# A fitted model's guesses for known or invented materials (not calculations)

[ML-DFT (r2SCAN)] Ba2Sr2Zr3 (R-3m): resistivity times mean free path along worst axis = 71 ×10⁻¹⁶ Ω m²
[ML-DFT (r2SCAN)] Hf2GaP (R-3m): resistivity times mean free path along worst axis = 24.3 ×10⁻¹⁶ Ω m²
[ML-DFT (r2SCAN)] Sr2Mn2Sb (Fdd2): resistivity times mean free path along worst axis = 240 ×10⁻¹⁶ Ω m²
[ML-DFT (r2SCAN)] YMn5Al7 (Cm): resistivity times mean free path along worst axis = 51 ×10⁻¹⁶ Ω m²
[ML-DFT (r2SCAN)] Mg4Pd3Bi (R-3m): resistivity times mean free path along worst axis = 16.2 ×10⁻¹⁶ Ω m²
[ML-DFT (r2SCAN)] Nb6VTa5 (Immm): resistivity times mean free path along worst axis = 10.6 ×10⁻¹⁶ Ω m²
[ML-DFT (r2SCAN)] Re9Zn2Ge (P4/mmm): resistivity times mean free path along worst axis = 17.5 ×10⁻¹⁶ Ω m²
[ML-DFT (r2SCAN)] Ca5ZnRh2 (I4/mcm): resistivity times mean free path along worst axis = 33.0 ×10⁻¹⁶ Ω m²
[ML-r²SCAN+rVV10] Ag2RhBr6 (P-31m): resistivity times mean free path along worst axis = 53 ×10⁻¹⁶ Ω m²
[ML-DFT (r2SCAN)] Ba2InSn (Amm2): resistivity times mean free path along worst axis = 270 ×10⁻¹⁶ Ω m²
[ML-DFT (r2SCAN)] Cu4Pd3 (R-3m): resistivity times mean free path along worst axis = 12.6 ×10⁻¹⁶ Ω m²
[ML-DFT (r2SCAN)] Mn5Ga (P4/mmm): resistivity times mean free path along worst axis = 22.2 ×10⁻¹⁶ Ω m²
[ML-DFT (r2SCAN)] Sr6NiRh2 (R-3): resistivity times mean free path along worst axis = 47.8 ×10⁻¹⁶ Ω m²
[ML-DFT (r2SCAN)] Mn3PtZn4 (R-3m): resistivity times mean free path along worst axis = 18.9 ×10⁻¹⁶ Ω m²
[ML-DFT (r2SCAN)] Ti6VSn (Amm2): resistivity times mean free path along worst axis = 43.2 ×10⁻¹⁶ Ω m²
[ML-DFT (r2SCAN)] Hf4ZnSn7 (I-4m2): resistivity times mean free path along worst axis = 54 ×10⁻¹⁶ Ω m²
[ML-DFT (r2SCAN)] V8W2N13 (Pmm2): resistivity times mean free path along worst axis = 118 ×10⁻¹⁶ Ω m²
[ML-DFT (r2SCAN)] MoAs2Se (C2/m): resistivity times mean free path along worst axis = 178 ×10⁻¹⁶ Ω m²
[ML-r²SCAN+rVV10] Cu2SbTeS2 (Cmc21): resistivity times mean free path along worst axis = 50.1 ×10⁻¹⁶ Ω m²
[ML-DFT (r2SCAN)] V3Mo2Rh (Cmmm): resistivity times mean free path along worst axis = 14.9 ×10⁻¹⁶ Ω m²
[ML-r²SCAN+rVV10] Pu3IrI3 (P21/m): resistivity times mean free path along worst axis = 391 ×10⁻¹⁶ Ω m²
[ML-DFT (r2SCAN)] Y2RuPt3Ga4 (P-4m2): resistivity times mean free path along worst axis = 25.6 ×10⁻¹⁶ Ω m²
[ML-DFT (r2SCAN)] LaRu5Cu7 (Imm2): resistivity times mean free path along worst axis = 29.4 ×10⁻¹⁶ Ω m²
[ML-DFT (r2SCAN)] Ca12Al7In2Au (I-42m): resistivity times mean free path along worst axis = 55 ×10⁻¹⁶ Ω m²